Predictions of a model fitted to DFT for materials that may not exist

Hg<sub>5</sub>AuIn<sub>4</sub> in P4/mmm | ML-r2SCAN | reflectance (dip in reflectance) 76.8 %
BaMgAu<sub>2</sub>Al in P4mm | ML-r2SCAN | reflectance (dip in reflectance) 57.4 %
Al<sub>3</sub>Mo<sub>2</sub>Zn in Cmmm | ML-r2SCAN | reflectance (dip in reflectance) 43.7 %
In<sub>2</sub>Cu<sub>6</sub>AgIr<sub>2</sub>Pd<sub>3</sub> in P-4m2 | ML-r2SCAN | reflectance (dip in reflectance) 53.5 %
ZnScPt<sub>6</sub> in P4<sub>2</sub>/mcm | ML-r2SCAN | reflectance (dip in reflectance) 52.3 %
HfMnCo2 in Fm-3m | ML-r2SCAN | reflectance (dip in reflectance) 45.5 %
Ba<sub>2</sub>CaCu<sub>3</sub>Ge<sub>4</sub> in P-4m2 | ML-r2SCAN | reflectance (dip in reflectance) 33.2 %
Fe4Ni2Pt in Cm | ML-r2SCAN | reflectance (dip in reflectance) 56.0 %